compound	space group	functional	lattice vibrational free energy at 298 K [meV/atom]
Cs6K2Se3S	Im-3	ML-r²SCAN+rVV10	-84
Ni₂As₂O₇	C2/m, no. 12	ML-r²SCAN+U	48
Sr₂ZnBiO	P2₁/m, no. 11	ML-r²SCAN+rVV10	-39
NiPSe₃	R3̄, no. 148	ML-r²SCAN+rVV10	-15
ZrRu	Pm3̄m, no. 221	ML-r²SCAN	-14
W₂O₃(BO₃)₂	R32, no. 155	ML-r²SCAN	75
Ag₂RuF₆	C2/m, no. 12	ML-r²SCAN	-6
Sr₂La₂NiTe₂O₁₂	R3̄, no. 148	ML-r²SCAN+U	29
AgCu	Pnma, no. 62	ML-r²SCAN	-42
ordered ZnSe₀.₇₅S₀.₂₅	Pmm2, no. 25	ML-r²SCAN+rVV10	-24
CsAl(AsH₄)₄	Fddd, no. 70	ML-r²SCAN	141
Y₂SnS₅	Pbam, no. 55	ML-r²SCAN	-7
Sr3PbF8	I4/mmm	ML-r²SCAN	-7
PbIn₂TeO₈	Cmmm, no. 65	ML-r²SCAN+U	37
Ca₃FeTeO₆	R3̄c, no. 167	ML-r²SCAN+U	26
Hg2SrCaSb2O	Immm	ML-r²SCAN+rVV10	-54